| Crystal | Symmetry | Case | Functional | Remark | Result |
|---|---|---|---|---|---|
| HfSiS/monolayer WSSe (Se side down) contact | - | - | ML-r²SCAN+rVV10 with HSE06 band edges | this method failed a lab check | Schottky barrier Φn 1.5 eV |
| Al5Sn4 | P63/mcm, No. 193 | (11-20) surface | ML-DFT-r2SCAN | - | work function Φ 4.2 eV |
| P-6m2 InSe(0001) on P4/nmm AcOCl(001) | - | - | ML-r²SCAN+rVV10 | this method failed a lab check | work of separation 0.2 J/m2 |
| LaAuAl4 | Cmcm, No. 63 | - | ML-DFT-r2SCAN | - | G 51 GPa |
| Sr2Mg2Sb3 | C2/m, No. 12 | temperature: 300 K | ML-DFT-r2SCAN | - | isotopically pure lattice thermal conductivity 2.1 W/mK |
| C in W at 500 K | - | - | ML-DFT-r2SCAN | - | ΔG_seg (bulk → GB) -2.9 eV |
| In0.5625Al0.3125Ga0.125P/Al0.75Ga0.25As0.875Sb0.125 on GaAs(001) | - | - | ML-HSE06+SOC | this method failed a lab check | Ev(In0.5625Al0.3125Ga0.125P) - Ev(Al0.75Ga0.25As0.875Sb0.125) -0.5 eV |
| BaSrPd | P-62c, No. 190 | - | ML-r²SCAN+rVV10 | - | G 10 GPa |
| V2PtRh | P4/mmm, No. 123 | - | ML-DFT-PBEsol | - | E_f -0.5 eV atom⁻¹ |
| Cd2GeP4 | Pnma, No. 62 | oxygen dopant on a phosphorus site (O_{P}) | ML-r²SCAN with HSE06 band edges | further charges may be stable | (−1/0) CTL above the VBM 0.8 eV |
| Na6Ge2Se7 | Ibca, No. 73 | - | ML-r²SCAN+rVV10 | - | average electron effective mass 0.5 m0 |
| melt-quenched amorphous aluminum scandium oxide (Sc/(Al+Sc) = 0.09) | - | - | ML-r²SCAN with HSE06's shift | a learned potential made the glass; this method failed a lab check | predicted Tauc band gap 5.9 eV |
| a-B0.7Al0.3O1.5 gate dielectric on GaN | - | - | ML-r²SCAN with hybrid band edges | a learned potential made the glass; this method failed a lab check | electron injection barrier 4.3 eV |
| Os(0001)/BaWO4(001) (scheelite structure) | - | - | ML-r²SCAN+rVV10 with HSE06 band edges | - | Schottky barrier Φn 2.2 eV |
| CaMg5Cu2 | Immm, No. 71 | - | ML-DFT-r2SCAN | - | free-carrier plasma frequency 6.1 eV |
| LaRu2(110) [Fd-3m] deposited on AlGa3Sb4(010) [Cm] [wurtzite (11-20)] | - | - | ML-r²SCAN+rVV10 | this method failed a lab check | work of separation 2.5 J/m2 |